Values estimated by a neural network

Crystal  Space group  System  Theory  Remark  Result
WHfO4  P21/c  -  ML-r2SCAN+U  -  G-modulus 97 GPa
Sc3Re4Ge2Si2  Immm, orthorhombic  -  ML-r²SCAN  -  bulk modulus B 179 GPa
glassy Si0.42Zn0.31Sn0.27Ox  -  -  ML-r2SCAN+rVV10  a learned potential made the glass  gravimetric density 4.34 g/cm3
glassy In0.41Al0.32Sn0.27Ox  -  -  ML-r2SCAN+rVV10  a learned potential made the glass  Young's modulus 125 GPa
Cd0.125Mg0.875S0.5Se0.5/Zn0.1875Mg0.8125S0.3125Se0.4375Te0.25 (substrate: MgS0.875Se0.125(001))  -  -  ML-HSE06 + spin-orbit coupling  this method failed a lab check  hole barrier from Cd0.125Mg0.875S0.5Se0.5 into Zn0.1875Mg0.8125S0.3125Se0.4375Te0.25 -0.94 eV
Li2SnSe3(100)  Cmc2_1, orthorhombic  -  ML-r2SCAN+rVV10  -  ionization energy 6.04 eV
CuAs2F12(010)  P-1, triclinic  from the bulk band edges  ML-HSE06  -  ionization energy 11.38 eV
crystalline TaTiN2 on amorphous SiO2  -  -  ML-r²SCAN  a learned potential made the glass  unrelaxed work of separation 0.42 J m-2
CuNiGe2  Fm-3m  (110) surface  ML-RPBE  -  energy of carbon adsorption with the revised Perdew–Burke–Ernzerhof (RPBE) functional 3.52 eV
GaSb  F-43m  Mn on Ga's site, in the growth that favours it most  ML-r2SCAN+rVV10 with HSE06 band edges  further charges may be stable  ΔHf (EF = E_VBM + Eg/2) 0.41 eV
La2PdGa  Pmma, orthorhombic  -  ML-r²SCAN  -  predicted band gap 0.00 eV
Sc3Si5 on Ge(110)  -  -  ML-r²SCAN  -  interface energy E_int 0.25 J m-2
Tl2SrMgCl6  R-3, rhombohedral  -  ML-r2SCAN+rVV10  -  average electron effective mass 0.72 m₀
tetragonal Sr3Ti2O7 (001)/rhombohedral Ga2O3 (01-12)  -  -  ML-r2SCAN+rVV10 with HSE06 band edges  -  hole barrier from Sr3Ti2O7 into Ga2O3 0.18 eV
PbPaTe  I4/mmm, tetragonal  -  ML-r²SCAN  -  bulk modulus B 69 GPa
MnSbO2At  P2_1/m, monoclinic  -  ML-r2SCAN+U  without LO-TO splitting  highest Γ-point phonon frequency 571 cm-1